Estimates, from a fitted model

For each compound: ML-estimated θ_D [kelvin]; ML-estimated thermal conductivity [W m⁻¹ K⁻¹]; ML-estimated formation energy [eV/atom]; ML-estimated α_L [10⁻⁶ K⁻¹]; ML-estimated melting point [K]
NaAl₀.₉₉Ga₀.₀₁Si [#129] | 377 4.2 -0.20 21.9 1000
Gd1.87Pb0.13Pd | 175 3.6 -0.74 13.9 1300
Rh₄Ga₂₀.₉S₀.₁ [#87] | 298 16 -0.34 16.5 790
LaNi₂B₂N₀.₀₃C₀.₉₇ | 484 30 -0.47 9.5 1900
Nb0.61Ru1.39 | 377 22 -0.17 8.1 2100
Be₃Al₂Si₅.₇Ge₀.₃O₁₈ | 793 10 -3.15 0.1 1900
Ta₇Ru [#200] | 286 18 -0.14 6.7 2600
Cr3N | 592 9 -0.36 9.6 1800
Ge₂Te | 218 3.9 -0.07 15.0 830
CaCu2As2 [I4/mmm] | 279 16 -0.58 18.0 1300
Bi₃H₁₅Tb₂ | 222 2.0 -0.07 21.5 630
Ga5LuRu | 320 27 -0.49 13.3 1400
Nb₀.₁₄₂₅Rh₀.₀₀₇₅Ti₀.₈₄Cr₂.₀₁ | 505 31 -0.05 7.5 1900
TbAgSn | 268 3.1 -0.61 14.1 1600
Re₃Ge₆.₉₃Ga₀.₀₇ | 425 13 -0.04 10.2 1600
GdSi2 | 336 24 -0.61 12.8 1800
Al₄S₃ [#58] | 446 3.1 -0.90 11.4 1300
Mg₃IrO₂(FeO₃)₂ | 512 5.0 -2.12 8.1 1700
PrCoRh | 210 13 -0.42 11.8 1400
Nd2Pt | 174 4.8 -0.85 13.0 1500
Cr₄Re₂Pt₈ | 338 21 -0.23 9.3 1900
Ni0.14Rh0.86GeSi | 357 16 -0.43 10.6 1300
ZnSb₂As₄ | 249 2.1 -0.09 10.8 770
CuGa₂Co | 381 11 -0.23 14.9 1100